# Values estimated by a neural network (not calculations)

ML-HSE06 with spin-orbit coupling where it matters, over all directions predicts that Rb2AlGaTe2Se8 [C2, monoclinic] has a me* of 0.7 m_e.

ML-r2SCAN meta-GGA predicts that the Ti-Mn-Sn compound TiMnSn [P63mc, hexagonal] has a shear modulus of 49 GPa.

ML-r2SCAN meta-GGA gives AlBr3 (aluminum bromide) [C2/m, monoclinic] an electronic contribution to the dielectric constant from r2SCAN of 3.4.

ML-r2SCAN+rVV10 with HSE06 band edges predicts that P2/c ScNbO4(110) on P-3m1 TiS2(0001) has a valence band offset Ev(ScNbO4) − Ev(TiS2) of -1.7 eV.

ML-r2SCAN with HSE06 band edges gives a F-for-O substitution in LiC2O2 [C2/m, monoclinic] (remark: further charges may be stable) a (+1/0) level relative to the valence band maximum of 1.7 eV.

ML-r2SCAN meta-GGA predicts that a (001) slab of Gd3SbO8 [P1, triclinic] has a surface energy σ of 1.1 J/m^2.

ML-r2SCAN+rVV10 gives single-layer TiS3 supported on Al(111) an energy per unit area to separate the interface into unrelaxed slabs of 1.4 J/m^2.

ML-r2SCAN meta-GGA predicts that a single Ga ↔ Ba site swap in Ba-Cd-Ga compound Ba3CdGa [Fm-3m, cubic] (charge: 0) has an antisite pair formation energy (nearby sites) of 2.0 eV.

ML-r2SCAN meta-GGA predicts that a neutral N vacancy in Hf6N5 (hafnium nitride) [C2/m, monoclinic] (N-rich) has a ΔEf of 3.5 eV.

ML-r2SCAN+rVV10 predicts that Ca(111) on a N-terminated Ta2N(−12−11) substrate (remark: this method failed a lab check) has a W_sep of 2.1 J/m^2.

ML-r2SCAN with HSE06 band edges gives a Li-for-Zn substitution in ZnS (zinc sulfide) [Fm-3m, cubic] (in the growth that favours it most) (remark: further charges may be stable) a formation energy with the Fermi level at midgap of -0.2 eV.

ML-r2SCAN+U predicts that Sr2V3S8 (strontium vanadium sulfide) [P1, triclinic] has a shear modulus of 18 GPa.

ML-HSE06 hybrid DFT gives the Hf-Ca-Pd-Au compound HfCaPd2Au4 [P2/c, monoclinic] a predicted energy band gap of 0.0 eV.

ML-r2SCAN+rVV10 gives CsKMg2Sb2 [P4mm] a me* of 0.3 m_e.

ML-r2SCAN meta-GGA gives AlNi14Si (aluminum nickel silicide) [Ima2, orthorhombic] a shear modulus of 88 GPa.

ML-r2SCAN meta-GGA predicts that a (1-10) slab of LiMgZnBeScSe5 [P1, triclinic] has an ionization potential (IP) of 6.0 eV.